crystal, space group, case, theory, result
LiAl4CuO8, "Cmmm, no. 65", -, ML-DFT-r2SCAN, electron effective mass along c 2.78 m_e
Sb9As12W6Se2S, "C2, no. 5", -, ML-r2SCAN+rVV10, predicted direct band gap 0.50 eV
Mg6IrPt5, "P2/m, no. 10", -, ML-DFT-r2SCAN, free-carrier plasma energy without interband screening 6.14 eV
BaPtF3, I4mm, -, ML-DFT-r2SCAN, interband ε_2 at 0.5 eV 0.67
Cu2CdGeTeS3, "P1, no. 1", 300 K, ML-DFT-r2SCAN, κ-weighted median phonon relaxation time 45 ps
ZrSe2O8, "P-3m1, no. 164", -, ML-DFT-HSE06, reflectivity below the band gap 0.071
Cs3CoF6, C2/m, -, ML-r2SCAN+U shifted to the HSE06 gap, optical constant n at 589 nm 1.54
ZrTiAg, "I4mm, no. 107", -, ML-DFT-r2SCAN, CIELAB lightness 82.7